Surrogate-model predictions

Crystal  Theory  Remark  Work of separation [J/m²]
P4/mmm TaRu(101) on Fm-3m Co(100)  ML-estimated r²SCAN+rVV10  -  4.99
NbPd3 (112) (I4/mmm) on Sr (0001) (P63/mmc)  ML-estimated r²SCAN+rVV10  -  2.28
Cu3Ge (001) (Pmmn) on CoPt (001) (P4/mmm)  ML-estimated r²SCAN+rVV10  -  3.7
SrCN2 (01-12) (R-3m) on Bi2SiO5 (110) (Cmc21)  ML-estimated r²SCAN+rVV10  -  1.15
Pnma Pt3Ge2(100) on R-3m SrSn2As2(0001)  ML-estimated r²SCAN+rVV10  -  1.74
PtCoO2 (0001) (R-3m) on MnAs (10-11) (P63/mmc)  ML-estimated r²SCAN+rVV10  -  4.22
MgPd (100) (Pm-3m) on Ag (111) (Fm-3m)  ML-estimated r²SCAN+rVV10  -  2.45
HfGeTe4 (010) (Cmc21) on Sc2O2S (0001) (P63/mmc)  ML-estimated r²SCAN+rVV10  -  0.18
Ir (111) (Fm-3m) on Tl2PtCl6 (111) (Fm-3m)  ML-estimated r²SCAN+rVV10  this method failed a lab check: work of separation  1.02
Pb2ZrTiO6 (100) (I4mm) [perovskite (110)] on LiZnP (110) (F-43m)  ML-estimated r²SCAN+rVV10  -  1.43
MgCu2 (111) (Fd-3m) on Al (100) (Fm-3m)  ML-estimated r²SCAN+rVV10  -  3
FeAl3Si2 (001) (Pbcn) on PtGe2 (110) (Pnnm)  ML-estimated r²SCAN+rVV10  -  2.4